Values estimated by a neural network

When SrIrZnGa (R3m) is calculated with ML-PBEsol, the electrical resistivity at 300 K is 24.0 μΩ-cm. When a ZnSnF6(01-12)/CuAlTe2(110) stack is calculated with ML-r2SCAN+rVV10 with HSE06 band edges, the valence band offset Ev(ZnSnF6) − Ev(CuAlTe2) is -5.45 eV.